Values estimated by a neural network.

Bi2CoTiO6 (bismuth cobalt titanium oxide) (No. 164) was studied in ML-r2SCAN+U, where its mh* equals 4.1 m₀.
monoclinic AlGa3N4(010) [wurtzite (11-20)] on a rhombohedral KNdTe2(0001) substrate was studied in ML-r2SCAN+rVV10 with HSE06 band edges (remark: 4f levels left out), where its VBM of AlGa3N4 relative to KNdTe2 equals -3.00 eV.
BiPd5Pt2AuO (Cm) was studied in ML-r2SCAN, where its plasma energy equals 3.13 eV.
Within ML-r2SCAN+U+rVV10, Mg8TiV6Ge2O20 (No. 31) is found to have a ΔHf of -2.64 eV atom⁻¹.
Within an ML model of the study of a defect (r2SCAN+rVV10, against HSE06's band edges), interstitial H in BSe (R-3m) (remark: further charges may be stable) is found to have a defect formation energy (DFE) with EF at the center of the band gap, under defect-favoring growth conditions of 2.58 eV.
Within ML-r2SCAN, amorphous Nb56Hf24Si20 oxide (remark: a learned potential made the glass) is found to have a static relative permittivity of 15.2.
MgAu2HF11 (No. 14) was studied in ML-r2SCAN+rVV10, where its mh* equals 8.7 m₀.
Within ML-r2SCAN+rVV10, the MgCl2 bilayer (remark: this method failed a lab check) is found to have a work of adhesion (Wad) of 0.168 J/m^2.
amorphous ZrO2-SiO2-Y2O3 (35.1 mol% SiO2 and 3.1 mol% Y2O3, balance ZrO2) was studied in ML-r2SCAN+rVV10 (remark: a learned potential made the glass), where its mass density ρm equals 4.39 g/cm^3.
Arsenic incorporated on the sulfur sublattice (As_S) in Ag2CdSnS4 (silver cadmium tin sulfide) (No. 121) was studied in ML-DD-RSH-CAM (remark: further charges may be stable), where its ε(-1/0) − Ev equals 1.33 eV.
an a-B0.7Sr0.3O1.35/GaN gate stack was studied in ML-r2SCAN with hybrid band edges (remark: a learned potential made the glass; this method failed a lab check), where its electron barrier height equals 3.09 eV.
Within ML-r2SCAN+rVV10, amorphous Al2O3-P2O5-SiO2-La2O3 (33.3 mol% SiO2, 20.8 mol% P2O5 and 5 mol% La2O3, balance Al2O3) (remark: a learned potential made the glass) is found to have a Young's modulus E of 81 GPa.
Within ML-r2SCAN, a-SiO2/(Pb,Sc)Ox/a-HfO2 (Pb:Sc = 75:25 in the interlayer) (remark: a learned potential made the glass; this method failed a lab check; the HfO2 is largely crystalline) is found to have a ΔVT of -0.758 V.
amorphous Ti73Zr19La8 oxide was studied in ML-r2SCAN (remark: a learned potential made the glass), where its static relative permittivity equals 29.5.
Within ML-r2SCAN+rVV10, C10H4Cl6N2 (No. 160) is found to have a directionally averaged lattice thermal conductivity κl at room temperature for a monoisotopic composition (Peierls–Boltzmann equation, r2SCAN) of 1.63 W/(m K).
Within ML-r2SCAN, a (001) slab of Pd13Se2 (palladium selenide) (No. 2) is found to have a r2SCAN-calculated hydrogen adsorption energy ΔE_H of -0.59 eV.
Within ML-HSE06, a (001) slab of Ra3Hf2O7 (radium hafnium oxide) (No. 139) (from the bulk band edges) is found to have a valence band maximum below the vacuum level of 4.37 eV.
Chlorine incorporated on the oxygen sublattice (Cl_O) in Ca3Zn3Te2O12 garnet was studied in ML-r2SCAN with HSE06 band edges (remark: further charges may be stable), where its ε(0/+1) − Ev equals 3.65 eV.
amorphous Zr69Ni14Co13Ta4 was studied in ML-r2SCAN (remark: a learned potential made the glass), where its mass density ρm equals 7.38 g/cm^3.
A neutral vacancy on the barium sublattice (V_Ba) in BaSr3Mg8As8 (barium strontium magnesium arsenide) (No. 12) (Ba-rich) was studied in ML-r2SCAN, where its formation energy equals 4.86 eV.
The (10-1) surface of CsSr4YAs4 (P21/c) was studied in ML-r2SCAN+rVV10, where its valence band maximum below the vacuum level equals 2.91 eV.
Within ML-r2SCAN+rVV10, a (100) slab of C6H4N2O (No. 14) is found to have a surface energy σ of 0.14 J/m^2.
CoAl(110) on YTaO4(010) (M′-fergusonite structure) was studied in ML-r2SCAN+rVV10 with HSE06 band edges, where its ΦBn equals 1.10 eV.
A (111) slab of Co-Cu-Sn-Rh compound Co4CuSn2Rh (No. 200) was studied in ML-r2SCAN, where its surface energy σ equals 1.42 J/m^2.